Output of a DFT surrogate for real and hypothetical materials (not first-principles results):

* ZnSe/Ga₀.₃₁₂₅Al₀.₆₈₇₅As heterojunction grown on Ge(110): ML-HSE06 + spin-orbit coupling (remark: this method failed a lab check) conduction-band offset (Al₀.₆₈₇₅Ga₀.₃₁₂₅As minus ZnSe) 0.30 eV
* ZnTe/Al₀.₅In₀.₅As heterojunction grown on GaSb(001): ML-HSE06 + spin-orbit coupling (remark: this method failed a lab check) conduction-band offset (In₀.₅Al₀.₅As minus ZnTe) -0.94 eV
* In₀.₅Ga₀.₅As₀.₅P₀.₅/Al₀.₈₇₅In₀.₁₂₅As heterojunction grown on InP(001): ML-HSE06 + spin-orbit coupling (remark: this method failed a lab check) conduction-band offset (In₀.₁₂₅Al₀.₈₇₅As minus In₀.₅Ga₀.₅As₀.₅P₀.₅) 0.46 eV
* Cd₀.₉₃₇₅Hg₀.₀₆₂₅S/AlSb₀.₅P₀.₅ heterojunction grown on InP(001): ML-HSE06 + spin-orbit coupling (remark: this method failed a lab check) conduction-band offset (AlP₀.₅Sb₀.₅ minus Hg₀.₀₆₂₅Cd₀.₉₃₇₅S) 0.80 eV
* AlP/GaSb₀.₁₈₇₅As₀.₈₁₂₅ heterojunction grown on GaAs(001): ML-HSE06 + spin-orbit coupling (remark: this method failed a lab check) conduction-band offset (GaAs₀.₈₁₂₅Sb₀.₁₈₇₅ minus AlP) 0.35 eV
* In0.25Al0.75P/In0.1875Al0.8125As on GaAs(001): ML-HSE06 + spin-orbit coupling (remark: this method failed a lab check) conduction-band offset (In₀.₁₈₇₅Al₀.₈₁₂₅As minus In₀.₂₅Al₀.₇₅P) 0.25 eV
* In₀.₅₆₂₅Ga₀.₄₃₇₅As₀.₁₈₇₅P₀.₈₁₂₅/ZnTe₀.₄₃₇₅S₀.₅₆₂₅ heterojunction grown on InP(001): ML-HSE06 + spin-orbit coupling (remark: this method failed a lab check) conduction-band offset (ZnS₀.₅₆₂₅Te₀.₄₃₇₅ minus In₀.₅₆₂₅Ga₀.₄₃₇₅As₀.₁₈₇₅P₀.₈₁₂₅) 0.54 eV
* Ga₀.₁₈₇₅Al₀.₈₁₂₅As/Al₀.₆₂₅Ga₀.₃₇₅P₀.₇₅Sb₀.₂₅ heterojunction grown on InAs(110): ML-HSE06 + spin-orbit coupling (remark: this method failed a lab check) conduction-band offset (Al₀.₆₂₅Ga₀.₃₇₅P₀.₇₅Sb₀.₂₅ minus Al₀.₈₁₂₅Ga₀.₁₈₇₅As) -0.14 eV